Rough figures, taken from calculations and perturbed at random

Formula, Space group, System, Theory, Binding energy for N_C(+1) + v_C(-1) → N_C–v_C(0) [eV]
4H-SiC, P63mc, N on C's site next to a vacancy of C, approximate HSE06, 1